However they are worded, all statements below give machine-learned estimates of the named method's results, not calculations or measurements. Some random noise has been added.

In the estimated HSE06 hybrid DFT description of the (Cu(i) + V(Hf)) complex in HfSiO4 (I4_1/amd, tetragonal), the association energy (isolated defects minus complex) for neutral pair from neutral constituents is about 10.1 eV.
Our estimated HSE06 hybrid DFT estimate of the binding energy (positive if they attract) (between neutral defects) for a Ti–In defect pair (TiZn–InZn) in Te1 Zn1 is about 0.6 eV.
According to estimated HSE06 hybrid DFT, the binding energy (positive if they attract) (between neutral defects) for a pair made of a Zr interstitial and a vanadium interstitial in tungstenite (tungsten(IV) sulfide) (P6<sub>3</sub>/mmc, #194) equals 1.16 eV.
Next is a nearest-neighbor Sb<sub>Mo</sub>–H<sub>i</sub> pair in 2H-MoS<sub>2</sub> (P6<sub>3</sub>/mmc), where estimated HSE06 hybrid DFT puts the binding energy (neutral defects, positive = bound) at about 1.6 eV.
For a complex of a substitutional chlorine impurity at the oxygen site and a manganese interstitial defect (Cl_O–Mn_i) in rutile titanium dioxide (P42/mnm, #136), we find the estimated HSE06 hybrid DFT binding energy E_b for neutral defects (energy released on pairing) to be -0.3 eV.
We consider a C-on-O substitution paired with a Be-on-Hf substitution in hafnon (hafnium silicate), for which the estimated HSE06 hybrid DFT binding energy (positive if they attract) (between neutral defects) is 3.61 eV.
Entry for the (Mo$_\text{i}$–Na$_\text{i}$) defect complex in tetragonal SrTiO$_{3}$ (I4/mcm): estimated HSE06 hybrid DFT pair binding energy (positive if bound) for neutral pair from neutral constituents = about 1.5 eV.
Note that the estimated HSE06 hybrid DFT binding energy (positive if they attract) (between neutral defects) for a nearest-neighbor O<sub>i</sub>–Te<sub>O</sub> pair in ferroelectric orthorhombic hafnium dioxide is about 1.0 eV.
Q: What is the estimated HSE06 hybrid DFT pair binding energy (neutral pair from neutral constituents, > 0 is attractive) for Te on N's site next to W on Al's site in wurtzite AlN (P63mc)? A: about 0.95 eV.
In estimated HSE06 hybrid DFT, the binding energy (positive if they attract) (between neutral defects) associated with the Ba-Zr pair (Ba(Al)–Zr(i)) in AlAs (aluminum arsenide) is about 2.9 eV.
The estimated HSE06 hybrid DFT data give the binding energy of the complex (neutral pair from neutral constituents, energy released on pairing) for the complex formed by a Te dopant on a P site and a Sc dopant on an In site in indium(III) phosphide (InP) as about 0.6 eV.
The estimated HSE06 hybrid DFT functional places the association energy (neutral pair from neutral constituents, positive = bound) for a defect pair of palladium on the gallium site and arsenic on the nitrogen site in GaN at about 1.8 eV.
Estimated HSE06 hybrid DFT puts the E$_{bind}$ (neutral defects, energy released on pairing) for a palladium interstitial adjacent to a missing oxygen atom in beta-Ga$_2$O$_3$ at about 3.4 eV.
Using estimated HSE06 hybrid DFT, we find that the E_b for neutral pair from neutral constituents (positive = bound) for niobium substituting for boron adjacent to a boron vacancy in c-BN is 6.3 eV.
